Crystal	Space group	Case	Theory	Remark	Result
LaRu₄Al₄	P4₂/n	(110) facet	ML-r2SCAN meta-GGA	-	surface formation energy 1.69 J m⁻²
MoSb14O24	P1	-	ML-r2SCAN meta-GGA	-	conduction-band effective mass 5.0 m0
amorphous B₀.₅₆P₀.₄₄O₀.₉₅N₀.₆₆	-	-	ML-r2SCAN with HSE06's shift	a learned potential made the glass; this method failed a lab check	estimated optical band gap (Tauc) 5.27 eV
KTh₂(AsO₄)₃	C2/c	-	ML-r2SCAN meta-GGA	-	estimated band gap 5.00 eV
Ru₁₀Pt₂Au₁₆Be₁₀Cd₂Al₅	I4/m	-	ML-r2SCAN meta-GGA	-	formation enthalpy -0.36 eV/atom
Rb₈Al	I4/mmm	(411) facet	ML-r2SCAN+rVV10	-	work function φ 2.09 eV
PbHfO₃/LaAl₀.₅In₀.₅O₃ interface, coherently strained to (001)-oriented PbSnO₃	-	-	an ML model of a dielectric-dependent hybrid+SOC	this method failed a lab check	CBO (LaAl₀.₅In₀.₅O₃ − PbHfO₃) 1.75 eV
Li₃MoCl₆	P3̄1c	-	ML-r2SCAN+U+rVV10 and HSE06	-	ε(0) 7.2
NbAu₂ on c-BN (110)	-	-	ML-r2SCAN with HSE06 band edges	this method failed a lab check	electron Schottky barrier 2.86 eV
Gd₂O₂Se	I4/mmm	-	ML-r2SCAN meta-GGA	-	effective mass of holes 0.69 m0
amorphous Sn77Lu23 oxide	-	-	ML-r2SCAN with HSE06's shift	a learned potential made the glass; this method failed a lab check	estimated optical band gap (Tauc) 2.65 eV
PbSnO3/KTa0.25Nb0.75O3 on LaSc0.75In0.25O3(001)	-	-	an ML model of a dielectric-dependent hybrid+SOC	this method failed a lab check	VBO (PbSnO₃ − KTa₀.₂₅Nb₀.₇₅O₃) 0.30 eV